Estimated by a model fitted to DFT

o-hafnium oxide (Pca2_1), arsenic–hydrogen complex (As_Hf–H_i) by surrogate HSE06 => binding energy (positive if they attract) (As_Hf(-3) + H_i(-1) → As_Hf–H_i(-4)) 0.44 eV
sinoite (disilicon dinitride oxide), arsenic–chromium complex (As_N–Cr_i) by ML-HSE06 => binding energy (positive if they attract) (between neutral defects) 0.76 eV
zinc-blende GaP (F-43m), C on P's site next to Na on Ga's site by ML-predicted HSE06 => binding energy (positive if they attract) (Fermi level at the conduction band's bottom) -0.79 eV
monoclinic zirconia, antimony–titanium complex (Sb_Zr–Ti_Zr) by ML-predicted HSE06 => binding energy (positive if they attract) (between neutral defects) 0.44 eV